Task: estimate the ML-r2SCAN result for Zr2NiCu [Fm-3m].
Answer: interband ε2 (3 eV) 12.4

Q: What does ML-r²SCAN+rVV10 give for Ca3Pd2Bi3 [Cmcm]?
A: The interband ε2 (3 eV) is 11.8.

Q: What does ML-r2SCAN give for Y3InNiAg [P2/c]?
A: The interband ε2 (3 eV) is 10.8.

Q: What does ML-r2SCAN give for Y4Pa2Be12Si3B2 [I-42m]?
A: The interband ε2 (3 eV) is 13.6.

Task: estimate the ML-r2SCAN result for Zr3V2Zn4In5Au8 [R-3m].
Answer: interband ε2 (3 eV) 15.5

Q: What does ML-r2SCAN give for Sr3Au2Sn9 [Immm]?
A: The interband ε2 (3 eV) is 13.3.

Q: What does ML-r2SCAN give for CoIn2Ga6 [Fm-3m]?
A: The interband ε2 (3 eV) is 17.7.

Task: estimate the ML-r2SCAN result for Ti2AlSn2 [C2/m].
Answer: interband ε2 (3 eV) 16.9

Q: What does ML-r2SCAN give for Hf2Ti5Mn8Ir [Pmmn]?
A: The interband ε2 (3 eV) is 17.9.

Task: estimate the ML-r2SCAN result for YHfAl4 [F-43m].
Answer: interband ε2 (3 eV) 18.6

Q: What does ML-r2SCAN give for Pd4ZnIn [Cmmm]?
A: The interband ε2 (3 eV) is 8.1.

Task: estimate the ML-r²SCAN+rVV10 result for SrZnBi2 [I4/mmm].
Answer: interband ε2 (3 eV) 19.9

Task: estimate the ML-r2SCAN result for Al3GaMoAs4W3 [P-6].
Answer: interband ε2 (3 eV) 18.6

Q: What does ML-r2SCAN give for Hf5Se [C2/m]?
A: The interband ε2 (3 eV) is 14.8.

Task: estimate the ML-r2SCAN result for Sr3Al2Sn3 [Cmcm].
Answer: interband ε2 (3 eV) 17.0

Task: estimate the ML-r2SCAN result for SrZnIn4 [Cmcm].
Answer: interband ε2 (3 eV) 10.4

Task: estimate the ML-r²SCAN+rVV10 result for BiPo2Te3 [Cmcm].
Answer: interband ε2 (3 eV) 4.75

Task: estimate the ML-r2SCAN result for Hf4ON [I41md].
Answer: interband ε2 (3 eV) 11.9

Q: What does ML-r2SCAN give for Ir4In3Sn [P-1]?
A: The interband ε2 (3 eV) is 10.2.

Task: estimate the ML-r2SCAN result for Lu16Hf8Al7GaN7O [P4/mmm].
Answer: interband ε2 (3 eV) 13.3

Task: estimate the ML-r²SCAN+rVV10 result for Hf3Se4 [P63/m].
Answer: interband ε2 (3 eV) 5.44

Task: estimate the ML-r2SCAN result for CoNi3Pt2 [P4/mmm].
Answer: interband ε2 (3 eV) 12.5

Task: estimate the ML-r2SCAN result for MgYPd [Cmcm].
Answer: interband ε2 (3 eV) 6.98

Q: What does ML-r2SCAN give for Nb4In2FeNi2B9 [R3m]?
A: The interband ε2 (3 eV) is 16.9.